Learned estimates of DFT results (not first-principles results).

CsMnCeCl6 [No. 155]
functional: ML-r²SCAN+U+rVV10
effective mass of electrons: 39 mₑ

PdSeO4 [No. 9]
functional: ML-r²SCAN+rVV10
effective mass of electrons: 2.32 mₑ